Neural-network predictions for known or invented materials (not first-principles results).

The (210) surface of Tm2SnO5 (Pnma) was studied in ML-RPBE, where its RPBE adsorption energy of S equals 0.46 eV. A (0 0 1) slab of TiZrTe (P4/nmm, #129) was studied in ML-RPBE, where its RPBE adsorption energy of N equals 0.89 eV. Within ML-r2SCAN, ScZrZn<sub>2</sub> (Cmcm, #63) is found to have a G of 44.6 GPa. Within ML-r²SCAN+U, Ca<sub>8</sub>Mg<sub>3</sub>CoSi<sub>8</sub>O<sub>28</sub> (P-4, #81) is found to have a formation energy from the elements of -3.23 eV atom⁻¹.